These calculated values have been blurred a little, so none is exact

- cuprite Cu2O, Cl on O's site next to a vacancy of O: approximate HSE06 0/-1 level below the conduction band minimum 0.21 eV
- MgO (Fm-3m), F_O-Ti_Mg pair: approximate HSE06 transition level below conduction band (+3/+2) 4.35 eV
- cubic Y2O3 (Ia-3), Zn on Y's site: approximate HSE06 (remark: the host may rearrange around Zn_Y(+1); the host may rearrange around Zn_Y(+2)) +2/+1 level below the conduction band minimum 5.59 eV
- 2H-WSe2, V_W vacancy: approximate HSE06 transition level below conduction band (-2/-3) 0.14 eV
- hexagonal BN, B_N-B_N pair: approximate HSE06 0/-1 thermodynamic level below the CBM 1.65 eV
- β-Ga2O3, nearest-neighbor pair of Ti at a Ga site and Sn at a Ga site: approximate HSE06 energy of the +2/+1 transition below the conduction band bottom 1.44 eV
- Si2N2O (Cmc21), vacancy left by a missing O atom as a nearest neighbour of B occupying one Si site: approximate HSE06 charge transition level (0/-1) below the conduction band minimum 3 eV
- 2H-MoS2 (P63/mmc), nearest-neighbor pair of a V_S vacancy and substitutional nitrogen on the sulfur sublattice: approximate HSE06 transition level below conduction band (+1/0) 1.11 eV